Machine-learning estimates, not calculations

estimated r²SCAN+rVV10 predicts that a tetragonal lead titanate (210)/cubic silicon (110) junction has a work of separation of 1.77 J/m².
estimated r²SCAN+rVV10 gives a hexagonal Mo2GaC (0001)/orthorhombic zirconium monosilicide (111) junction a work of separation of 4.42 J/m².
estimated r²SCAN+rVV10 predicts that a rhombohedral calcium hexafluoroplatinate (01-12)/hexagonal perovskite Ba5Nb4O15 (0001) junction has a work of separation of 0.54 J/m².
estimated r²SCAN+rVV10 predicts that a cubic Li2AgSb (100)/cubic SiC2N4 (100) junction has a work of separation of 1.61 J/m².